Surrogate-model predictions

In2O3 (space group Ia-3), Cd hopping via vacancies, bixbyite, on In's site, paired with a vacancy of In, charge -4 | estimated r2SCAN | migration barrier: 2.14 eV
TiO2 (space group I41/amd), Y_Ti–V_Ti complex in charge state -5, anatase | surrogate r2SCAN | migration barrier: 2.26 eV
CdTe (space group F-43m), carbon migration by the vacancy mechanism, zinc-blende, on Cd's site, paired with a vacancy of Cd, charge 0 | ML-estimated r2SCAN | migration barrier: 2.21 eV
rhombohedral YOF, Sb interstitial carrying total charge +1 | ML-HSE06 | migration barrier: 1.48 eV
SiC, La_Si bound to a nearest-neighbour Si vacancy [0], 3C | ML-estimated r2SCAN | hopping barrier for long-range diffusion: 5.36 eV
Si (space group Fd-3m), vacancy-mediated Sr diffusion, diamond-cubic, on Si's site, paired with a vacancy of Si, charge -4 | estimated HSE06 | migration barrier: 2.78 eV
Sc2O3 (space group Ia-3), interstitial Ge atom with charge +2, bixbyite | estimated r2SCAN | hopping barrier for long-range diffusion: 1.46 eV